Machine-learning estimates, not calculations

zircon, ZrSiO4, mobile interstitial Hf in the +4 charge state; surrogate r2SCAN; energy barrier for diffusion (excluding formation) 1.11 eV
SnO2 (P42/mnm), Y migration by the vacancy mechanism, rutile, on Sn's site, paired with a vacancy of Sn, charge -5; ML-predicted r2SCAN; migration energy 2.82 eV
zinc-blende GaP, Ag on Ga moving with a neighbouring V_Ga with charge -5; surrogate HSE06; migration barrier 2.08 eV
tetragonal ZrO2, Au interstitial in the +3 charge state; surrogate HSE06; migration energy 2.38 eV